Learned estimates of DFT results for possibly hypothetical materials (not first-principles results)

When a Ga0.75In0.25As/Cd0.3125Zn0.6875S heterostructure grown on GaAs(001) is calculated with ML-HSE06+SOC (remark: this method failed a lab check), the E_c(Zn0.6875Cd0.3125S) - E_c(In0.25Ga0.75As) is 0.19 eV.
When amorphous aluminum zinc oxide (Zn/(Al+Zn) = 0.02) is calculated with ML-r2SCAN+rVV10 (remark: a learned potential made the glass), the ΔE_form is -3.20 eV/atom.
We ran ML-r2SCAN on a (211)-oriented Nb3Ge surface (space group Pm-3n, #223) and found that its work function Φ is 3.83 eV.
We ran ML-r2SCAN+rVV10 on a (10-12)-oriented SrNaSb surface (space group P63/mmc, #194) and found that its valence band maximum below the vacuum level is 3.27 eV.
When MgGa3GeN5 (space group Cmc21) is calculated with ML-r2SCAN, the ε_elec from r2SCAN is 5.23.
When Co2ScTh2B24PC (space group R3m, #160) is calculated with ML-r2SCAN, the plasma frequency ω_p is 2.32 eV.
We ran ML-r2SCAN+rVV10 on Pb(111) on ReO3(110) (rhenium trioxide structure) (remark: this method failed a lab check) and found that its reversible work per unit area to separate the interface into two free surfaces is 0.60 J/m^2.
When an isolated Te impurity in Sc (space group P63/mmc, #194) is calculated with ML-r2SCAN, the E_sol relative to the pure solute element is -1.67 eV.
When Re3Mg2Y15B4O12 (space group P4mm, #99) is calculated with ML-r2SCAN, the shear modulus is 87 GPa.
We ran ML-r2SCAN on Sr2AgAs2O8 (space group C2/m, #12) (at 300 K) and found that its lattice thermal conductivity κ_pure of isotopically pure material is 2.05 W m⁻¹ K⁻¹.
When Mg(i) in Ho3LiGe2O8F2 (space group C2/c, #15) (in the growth that favours it most) is calculated with ML-r2SCAN with HSE06 band edges (remark: further charges may be stable), the midgap formation energy is 1.67 eV.
We ran ML-HSE06 on UCaSrO5 (space group C2/c, #15) and found that its estimated E_gap is 4.05 eV.
We ran ML-r2SCAN+rVV10 on RbTbSe2 (10-14) covered by Ta2N (11-2-1), lattice match 2 (remark: this method failed a lab check) and found that its work per unit area to separate the interface into two free surfaces is 1.23 J/m^2.
When Y2Ti2O7 (100) covered by Pd16S7 (110) is calculated with ML-r2SCAN+rVV10 (remark: this method failed a lab check), the work per unit area to separate the interface into two free surfaces is 1.10 J/m^2.
When Li in Cu at 850 K is calculated with ML-r2SCAN, the free energy change per solute atom on segregation from the bulk to grain boundaries is -0.23 eV.
When a SrS (100)/OsSb2 (110) junction is calculated with ML-r2SCAN+rVV10 with HSE06 band edges, the E_v(SrS) - E_v(OsSb2) is -0.76 eV.